Estimates, from a fitted model

Chapter 3 focuses on In4Sn4Bi2Te9Se4, with an ML-estimated electronic permittivity of 10.
Properties of NaAlC$_{3}$O$_{8}$
ML-estimated linear coefficient of thermal expansion: 26 10⁻⁶ K⁻¹
OK so Ca3As2O8 has an ML-estimated static relative permittivity of 14.
In the case of Mg$_{3}$Ti$_{3}$Al$_{2}$O$_{12}$, the room-temperature ML-estimated thermal conductivity is 5.1 W/(m K).
SmAgCO4 (room temperature) — ML-estimated static permittivity: 14
Exercise 4. Use the fact that the ML-estimated band gap E_g of Na2CdGeS4 is 2.84 eV.
Correction: the ML-estimated thermal conductivity of Nd2MgPdO6 is 8.7 W/(m K).
At room temperature the ML-estimated fundamental band gap of KAl$_{0.5}$Te$_{1.5}$O$_{6}$ is approximately 4.44 eV.
InP$_{5}$O$_{14}$, ML-estimated elastic stiffness constant C44: 46.4 GPa (RT)
Figure 3. Structure of YTlS2, whose ML-estimated band gap is 1.68 eV.
Recall that the ML-estimated band-gap energy of FeGa$_{2}$S$_{8}$Te$_{2}$ is 1.57 eV.
Recall that the ML-estimated dielectric constant of Mg$_{8}$Ta$_{6}$Zn$_{3}$O$_{26}$ is 15.5.